{"formula": "K₂ReBr₂Cl₄", "sg": "Fmmm", "xc": "ML-r2SCAN+rVV10", "hole mass [m_e]": 2.32}
{"formula": "SrSnₓTi₁₋ₓO₃ (x = 0.75)/LaₓBi₁₋ₓScO₃ (x = 0.5) heterostructure on BaSnO₃(001)", "xc": "an ML model of a dielectric-dependent hybrid+SOC", "remark": "this method failed a lab check", "electron barrier from the first layer into the second [eV]": 0.08}
{"formula": "a-Nb₂₄Ge₁₄Sb₃₉S₂₃ (at.%)", "xc": "ML-r2SCAN+rVV10", "remark": "a learned potential made the glass", "density [g/cm³]": 5.68}
{"formula": "MgGaTe", "sg": "P6₃/mmc", "xc": "ML-HSEsol", "formation energy [eV/atom]": -0.43}
{"formula": "NaVF₅", "sg": "C2/c", "xc": "ML-r2SCAN", "formation energy [eV/atom]": -3.15}
{"formula": "BaMn₂(P₂O₇)₂", "sg": "P1", "xc": "ML-HSE06", "electronic permittivity": 2.95}
{"formula": "Ce(001)/Hf-terminated SrHfO₃(101) interface", "xc": "ML-r2SCAN+rVV10 with HSE06 band edges", "electron barrier [eV]": 1.26}
{"formula": "C₂H₁₆B₉N", "sg": "P2₁", "case": "Tl(C) defect, growth conditions most conducive to defect formation", "xc": "ML-r2SCAN with HSE06 band edges", "remark": "further charges may be stable", "formation energy with Fermi level in mid gap [eV]": 3.19}